We used a machine-learned model to estimate what the named method would give for every value below; these are not calculations or measurements. Some random noise has been added.

Using surrogate DFT-r2SCAN, we find that the bulk-to-interface segregation energy for a single nitrogen interstitial at the interface that Si (110) forms with HfRh₃ (remark: an idealized interface) is -1.52 eV.
The table lists the surrogate DFT-r2SCAN segregation energy per atom (most stable interface position minus a position inside the semiconductor) for one bismuth atom in place of a host Si atom at the plane of contact between amorphous Hf₀.₆Mg₀.₄O₁.₆ and Si (100) (remark: an idealized interface; a learned potential made the glass) as -0.5 eV.
The table lists the surrogate DFT-r2SCAN interface segregation energy (referenced to the dopant inside the semiconductor, negative if the best interface site attracts it) for one nickel atom in an interstitial position where Ir (fcc) meets Si (100) (remark: an idealized interface) as -1.8 eV.
The value we adopt for the surrogate DFT-r2SCAN interface segregation energy (lowest-energy interface site minus semiconductor bulk site) of beryllium on the Si sublattice at the boundary between Si (111) and a film of Sr (fcc) (remark: an idealized interface) is -1.4 eV.
Q: What is the surrogate DFT-r2SCAN best-site segregation energy (interface minus semiconductor interior) for one gallium atom in place of a host Si atom at the interface that Si (110) forms with Pt (fcc) (remark: an idealized interface)? A: -1.01 eV.
Property: segregation energy (energy change on moving the dopant from inside the semiconductor to its most stable interface site); system: interstitial titanium where W meets Ge (100) (remark: an idealized interface); surrogate DFT-r2SCAN value: -2.27 eV.
For the dopant segregation energy (best interface site relative to the semiconductor interior, negative if the interface is preferred) of an interstitial cobalt atom at the NbCo₂Ga/Si (100) interface (remark: an idealized interface), surrogate DFT-r2SCAN yields about -2.3 eV.
Surrogate DFT-r2SCAN predicts the interface segregation energy for tin occupying one Ge site at an interface site in the Ti₅Si₃/Ge (110) stack (remark: an idealized interface) to be -0.1 eV.
Surrogate DFT-r2SCAN puts the best-site segregation energy (interface minus semiconductor interior) for substitutional boron at the interface of Pd₂Ge on Ge (111) (remark: an idealized interface) at -0.03 eV.
